Values estimated by a neural network for materials that may not exist (not first-principles results).

Formula  Space group  Method  Highest plasma frequency [eV]
orthorhombic Mg2AgAl  Pmmm  ML-r2SCAN  7.76